Estimates for ideal, clean interfaces

[surrogate r²SCAN+rVV10] film of Pnnm PtGe₂(010) on P6₃/mmc Be(101̄1): work of interfacial separation = 2.2 J/m2
[surrogate r²SCAN+rVV10] film of Fm3̄m Pt(111) on R3̄m Y₂C(101̄4): work of interfacial separation = 4 J/m2
[surrogate r²SCAN+rVV10] P63/mmc CuS(0001) on P4/mmm NbIr(101): work of interfacial separation = 3.1 J/m2
[surrogate r²SCAN+rVV10] film of Fm3̄m TiN(100) on P6₃mc InN(0001)B (remark: this method failed a lab check: work of separation): work of interfacial separation = 2.6 J/m2